Machine-learning estimates, not calculations

| Crystal | Method | Remark | Separation work [J/m²] |
|---|---|---|---|
| SiO₂ (101) (P4₁2₁2) on GaAsO₄ (0001) | ML-r2SCAN+rVV10 | - | 2.58 |
| monoclinic MoO₂ (010) on V₅Si₃ (110) | ML-r2SCAN+rVV10 | - | 3.66 |
| cubic La (111) on RuAl (110) | ML-r2SCAN+rVV10 | - | 3.41 |
| TiSi₂ (010) (Fddd) on TaIr₃ (111) | ML-r2SCAN+rVV10 | - | 4.47 |
| YRh₂ (100) on CrB₄ (101) | ML-r2SCAN+rVV10 | - | 3.77 |
| ZrSi₂ (021) on La₃TaO₇ (001) | ML-r2SCAN+rVV10 | this method failed a lab check: work of separation | 1.06 |
| I4/mcm CuAl2(110) on P-3m1 MgI2(0001) | ML-r2SCAN+rVV10 | this method failed a lab check: work of separation | 0.3 |
| CrB (021) on LiCoO₂ (0001) | ML-r2SCAN+rVV10 | this method failed a lab check: work of separation | 1.08 |